# Values estimated by a neural network for real and hypothetical materials (not calculations)

At the ML-r²SCAN and r²SCAN+rVV10 level, B2Bi3In5S7 [P-31c] shows a static k value of 20.
According to ML-r2SCAN meta-GGA, neutral Vac_C in C4HfZr4 [I4/m] (C-rich) has a ΔEf of 2.2 eV.